compound, space group, system, functional, remark, transition level ε(−1/0) measured from the VBM [eV]
orthorhombic CaIn2S4 (calcium indium sulfide), Cccm, Sn incorporated on the In sublattice (Sn_In), ML-r2SCAN with HSE06 band edges, further charges may be stable, 2.30
monoclinic NaPbB5O9, P21/c, Bi incorporated on the Pb sublattice (Bi_Pb), ML-HSE06, further charges may be stable, 4.79
monoclinic Cu2ZnGeTe4, Pc, Cu-site vacancy (V_Cu), ML-HSE06, further charges may be stable, 0.03
tetragonal LaCuOTe (lanthanum copper oxytelluride), P4/nmm, N incorporated on the O sublattice (N_O), ML-HSE06, further charges may be stable, 0.00
triclinic InMoO4F, P1, Nb incorporated on the Mo sublattice (Nb_Mo), ML-HSE06, further charges may be stable, 1.66
tetragonal ZnGa2Te4 (zinc gallium telluride), I-4, Ag incorporated on the Zn sublattice (Ag_Zn), ML-r2SCAN+rVV10 with HSE06 band edges, further charges may be stable, 0.11
hexagonal MgTiO3 (magnesium titanate), P-62m, O-site vacancy (V_O), ML-DD-RSH-CAM, further charges may be stable, 5.19
SrAgTe5Ru3, Fdd2, V on Ag's site, ML-r2SCAN with HSE06 band edges, further charges may be stable, 0.66
monoclinic NbS3 (niobium trisulfide), P21/c, N incorporated on the S sublattice (N_S), ML-HSE06, further charges may be stable, 0.93
SiO(SO4), P212121, Si on S's site, ML-r2SCAN+rVV10 with HSE06 band edges, further charges may be stable, 2.72
trigonal Se (selenium), P3121, Sb on a lattice site (Sb_Se), ML-r2SCAN+rVV10 with HSE06 band edges, further charges may be stable, 0.52
trigonal Sr2CaO3, P-3m1, Fe incorporated on the Ca sublattice (Fe_Ca), ML-r2SCAN with HSE06 band edges, further charges may be stable, 4.38
monoclinic MgTlAs, P21/m, As self-interstitial (As_i), ML-HSE06, further charges may be stable, 0.25
monoclinic Ba4Ce4O11(O2), Pm, Gd incorporated on the Ce sublattice (Gd_Ce), ML-r2SCAN with HSE06 band edges, further charges may be stable; 4f levels left out, 0.89
rhombohedral Li2YNpO6, R-3, Li-site vacancy (V_Li), ML-HSE06, further charges may be stable, 0.72
BaMg3TiN4, I41/a, N vacancy, ML-r2SCAN with HSE06 band edges, further charges may be stable, 3.05
triclinic In3AsO6, P-1, Sn incorporated on the In sublattice (Sn_In), ML-r2SCAN+rVV10 with HSE06 band edges, further charges may be stable, 2.52
monoclinic Zn2TeSe, Cm, N incorporated on the Se sublattice (N_Se), ML-r2SCAN+rVV10 with HSE06 band edges, further charges may be stable, 0.04
zinc blende yttrium nitride, -, Y-site vacancy (V_Y), ML-r2SCAN with HSE06 band edges, further charges may be stable, 1.37
trigonal SrNbVO6, P-31c, Si incorporated on the vanadium sublattice (Si_V), ML-HSE06, further charges may be stable, 1.11
monoclinic Sr3ZrSi2O9, P21/c, O-site vacancy (V_O), ML-DD-RSH-CAM, further charges may be stable, 7.19
Zn2GaAsN4, Pmn21, Ga on N's site, ML-HSE06, further charges may be stable, 2.39
ZnMo2O7, P21, F on O's site, ML-r2SCAN with HSE06 band edges, further charges may be stable, 4.66
hexagonal WMoSe2S2, P-6m2, Cr incorporated on the W sublattice (Cr_W), ML-r2SCAN+rVV10 with HSE06 band edges, further charges may be stable, 0.78